ML-r²SCAN+rVV10 predicts that CuAu(101) on top of SnO2(110) (rutile type) (remark: this method failed a lab check) has an interfacial cleavage energy of 1.4 J/m^2.
ML-r²SCAN+rVV10 predicts that CuPd(110) on top of SrO(110) (rock salt type) (remark: this method failed a lab check) has an interfacial cleavage energy of 1.5 J/m^2.
ML-r²SCAN predicts that Fe3AuB5 (Amm2) has an enthalpy of formation of 0.0 eV per atom.
ML-r²SCAN gives the Ca_Co + Co_Ca antisite pair in Ca4AlCoO8 (F-43m) (charge: 0) an E_f (close antisite pair) of 2.5 eV.